ML-r²SCAN+rVV10 with HSE06 band edges gives the P4/mbm Hf₃Si₂ (110)/I4₁/amd HfSiO₄ (110) interface (remark: this method failed a lab check) a φ_Bn of 2.00 eV. ML-r²SCAN+rVV10 predicts that monolayer Sb2Te3 on ZrSiTe has an unrelaxed work of adhesion of 0.28 J m⁻². ML-r²SCAN gives MgZn₂MoN₄ (#140) an estimated bandgap energy of 1.25 eV. ML-r²SCAN predicts that CsBe₂Ga₄F₁₇(101̄) surface (#2) has a surface energy of 0.52 J m⁻². ML-r²SCAN+rVV10 predicts that Rb₃Ce₂YS₆ (#9) has an average electron effective mass of 2.53 mₑ. ML-r²SCAN predicts that glassy (SiO₂)₀.₆₇₉(Ta₂O₅)₀.₂₅₈(ZnO)₀.₀₆₃ (remark: a learned potential made the glass) has a static dielectric constant of 8.3. ML-r²SCAN gives crystalline TaZr/HfO₂, with 2 O/nm² at the interface (remark: a learned potential made the glass) an unrelaxed W_sep of 3.53 J m⁻². ML-r²SCAN+rVV10 gives glassy Si₉₅H₅ (mass density 2.431 g cm⁻³) (remark: a learned potential made the glass) a Young's modulus of 119 GPa. ML-r²SCAN predicts that glassy (SiO₂)₀.₄₄₃(MgO)₀.₄₂(Al₂O₃)₀.₁₃₆ (remark: a learned potential made the glass) has an estimated E_g including tail states of 4.21 eV. ML-r²SCAN gives glassy (TiO₂)₀.₃₈(ZrO₂)₀.₃₁₃(Ta₂O₅)₀.₁₁₇(SiO₂)₀.₁₉ (remark: a learned potential made the glass) a static dielectric constant of 18.3. ML-r²SCAN gives CaY₂As₂(111) surface (#47) a work function φ of 3.04 eV. ML-r²SCAN and HSE06 predicts that TlGeSe3 (P31) has a high-frequency dielectric constant ε_∞ of 7.80. ML-HSE predicts that interstitial S in Sb₂OS₂ (#36) (remark: further charges may be stable) has an E(0/-) - E_VBM of 1.00 eV. ML-r²SCAN+rVV10 gives glassy (SiO₂)₀.₈₇(HfO₂)₀.₀₉₃(B₂O₃)₀.₀₃₆ (remark: a learned potential made the glass) a Young's modulus of 64 GPa. ML-r²SCAN+rVV10 predicts that glassy Al₀.₃₇Si₀.₃₇Zr₀.₁₇B₀.₀₉O₀.₄₆₈N₀.₈₆₈ (remark: a learned potential made the glass) has a ρ of 3.49 g/cc. ML-r²SCAN+D4 gives Ge₃Te₄(011̄8) surface (#166) a work function φ of 4.75 eV.